Learned estimates of DFT results for materials that may not exist (not first-principles results).

ML-r2SCAN run on orthorhombic AgO13Ru4Ta2 (space group Cmmm, No. 65) finished: unsigned degree of spin polarisation at E_F = 0.8 %
ML-r2SCAN run on YCo4Al4 (space group P42/n) finished: unsigned degree of spin polarisation at E_F = 0.7 %